# Properties predicted by machine learning (not simulated directly)

When glassy Sb₅₉Se₂₆Si₁₅ is calculated with ML-r2SCAN+rVV10 (remark: a learned potential made the glass), the density is 5.17 g/cm³. We ran ML-r2SCAN meta-GGA on glassy Hf₀.₆₂Si₀.₃Ti₀.₀₈O₂ (remark: a learned potential made the glass) and found that its E_form is -3.08 eV atom⁻¹. We ran ML-r2SCAN+rVV10 on MgTe₂(100)/Ba₂NF(0001) (remark: this method failed a lab check) and found that its ideal work of separation is 0.85 J m⁻². We ran ML-r2SCAN meta-GGA on LiTlPdF6 (space group P42nm) and found that its bulk modulus is 64 GPa. We ran ML-HSE06 hybrid DFT on Ba2MnGe2O7I (space group P4bm) and found that its formation energy is -2.16 eV atom⁻¹. We ran ML-r2SCAN meta-GGA on a neutral vacancy on the Gd sublattice (VGd) in orthorhombic GdLaO₃ (space group Pnma, #62) (Gd-rich limit) and found that its defect formation enthalpy ΔHf is 12.62 eV. When Li on Ca's site in Ca2Si (space group Pnma) is calculated with ML-r2SCAN with HSE06 band edges (remark: further charges may be stable), the transition level ε(+1/0) measured from the VBM is 0.01 eV. We ran ML-r2SCAN with HSE06 band edges on NbC on BeTe(001) (remark: this method failed a lab check) and found that its n-type barrier height is 1.77 eV. We ran ML-r2SCAN and r2SCAN+rVV10 on monoclinic HgTe₂F₁₀ (space group P2₁/c, #14) and found that its electronic dielectric constant is 2.75. When Nd8Sm4Hf12Pb3O45 (space group P-3c1) is calculated with ML-DFT (PBEsol) (remark: without LO-TO splitting), the highest phonon wavenumber at q = 0 (without LO–TO splitting) is 752 1/cm. We ran ML-r2SCAN meta-GGA on glassy SiAlNbBOxNy (Si:Al:Nb:B = 48:26:16:10, O:N = 84:16) (remark: a learned potential made the glass) and found that its ε(0) is 7.01. When the amorphous ZrO₂/Y₃Ni interface is calculated with ML-r2SCAN meta-GGA (remark: a learned potential made the glass), the unrelaxed work of separation is 4.44 J m⁻². When the trigonal Ti₁₂NdPr₇O₃₆(10-12) surface (space group P3, #143) is calculated with ML-r2SCAN meta-GGA, the surface energy per unit area is 1.21 J m⁻². We ran ML-r2SCAN meta-GGA on amorphous SiO2/HfO2 with an oxide layer of 50% Lu and 50% Sm, at 3.6×10¹⁴ cations/cm² (remark: a learned potential made the glass; this method failed a lab check; the HfO2 is largely crystalline) and found that its ΔVT is -0.369 V. We ran ML-r2SCAN meta-GGA on the tetragonal Pd₂Th₂Sb(2 1 1) surface (space group P4/mbm, #127) and found that its r²SCAN adsorption energy of O is -2.88 eV. When orthorhombic Ti₄Sr₄O₁₁ (space group Amm2, #38) is calculated with ML-r2SCAN+U, the bare plasma frequency ωpl is 1.92 eV.